orthorhombic potassium iron fluoride (K<sub>2</sub>FeF<sub>5</sub>) in Pnma, orthorhombic
functional: ML-r2SCAN+U
remark: without LO-TO splitting
highest phonon wavenumber at q = 0 (without LO–TO splitting): 565 1/cm

orthorhombic cesium copper sulfide (CsCuS) in Cmcm, orthorhombic
functional: ML-r2SCAN+rVV10
remark: without LO-TO splitting
highest phonon wavenumber at q = 0 (without LO–TO splitting): 395 1/cm